# Approximate values from a learned model for known or invented materials

Q: What does ML-r2SCAN+rVV10 give for ZnSe(110) on CuFeO2(01-12) (remark: this method failed a lab check)?
A: The work of separation is 0.55 J/m2.

Q: What does ML-r2SCAN+rVV10 give for RuO2(100) on Ir(111) (remark: this method failed a lab check)?
A: The work of separation is 2.57 J/m2.

Q: What does ML-r2SCAN+rVV10 give for Cu2CdSnS4(001) on Cu(110), lattice match 3 (remark: this method failed a lab check)?
A: The work of separation is 1.67 J/m2.

Q: What does ML-r2SCAN+rVV10 give for PbO(100) on CoCr2O4(100) (remark: this method failed a lab check)?
A: The work of separation is 0.59 J/m2.

Q: What does ML-r2SCAN+rVV10 give for trigonal GeO2(10-11) on Ba2BiSbO6(10-14) (remark: this method failed a lab check)?
A: The work of separation is 1.66 J/m2.

Task: estimate the ML-r2SCAN+rVV10 result for LiO(10-10) on HfS3(001), lattice match 2 (remark: this method failed a lab check).
Answer: work of separation 0.30 J/m2

Q: What does ML-r2SCAN+rVV10 give for Fddd TiSi2(010) on R-3m Bi2Te2Se(0001) (remark: this method failed a lab check)?
A: The work of separation is 0.65 J/m2.

Q: What does ML-r2SCAN+rVV10 give for I41/amd HfSiO4(100) on Fm-3m Cs2SnCl6(111) (remark: this method failed a lab check)?
A: The work of separation is 0.35 J/m2.

Task: estimate the ML-r2SCAN+rVV10 result for HfSiO4(101) on MoSe2(0001) (remark: this method failed a lab check).
Answer: work of separation 0.49 J/m2

Q: What does ML-r2SCAN+rVV10 give for PtSe2(0001) on Ir3Si(110) (remark: this method failed a lab check)?
A: The work of separation is 2.13 J/m2.

Task: estimate the ML-r2SCAN+rVV10 result for Fm-3m SrF2(111) on I222 Ag2BaSnS4(010) (remark: this method failed a lab check).
Answer: work of separation 0.37 J/m2

Task: estimate the ML-r2SCAN+rVV10 result for Cr3C(001) on TiSe2(0001), lattice match 2 (remark: this method failed a lab check).
Answer: work of separation 2.42 J/m2